# ML estimates for real and hypothetical materials (not simulated directly)

We ran ML-PBEsol on Li2Co3Cu [Pmn21] and found that its electron-phonon resistivity at 300 K is 10 μΩ cm.
When OsZnV2Ba2O8 [No. 129] is calculated with ML-PBEsol, the electron-phonon resistivity at 300 K is 50 μΩ cm.
When CaGa3Sn2Pd [P21/c] is calculated with ML-r2SCAN, the electron-phonon resistivity at 300 K is 43 μΩ cm.
When skutterudite RhAs3 is calculated with ML-r2SCAN, the electron-phonon resistivity at 300 K is 50 μΩ cm.
We ran ML-r2SCAN on MoIr3 [Cmcm] and found that its electron-phonon resistivity at 300 K is 15 μΩ cm.
We ran ML-r2SCAN on In2YSm [No. 63] and found that its electron-phonon resistivity at 300 K is 53 μΩ cm.
When Cu4Rh5Sn2 [No. 69] is calculated with ML-r2SCAN, the electron-phonon resistivity at 300 K is 25 μΩ cm.
We ran ML-r2SCAN on LuAuAl [P-62m] and found that its electron-phonon resistivity at 300 K is 28 μΩ cm.